# A fitted model's guesses for possibly hypothetical materials

InNaAs2 in P-3m1; ML-r2SCAN+rVV10; min. plasma freq. 0.55 eV
Zr5P2 in C2/c; ML-r²SCAN; min. plasma freq. 1.78 eV
ordered AuW1.5Mo0.5 in Imma; ML-r²SCAN; min. plasma freq. 2.97 eV
ThReC4 in Cmmm; ML-r²SCAN; min. plasma freq. 2.65 eV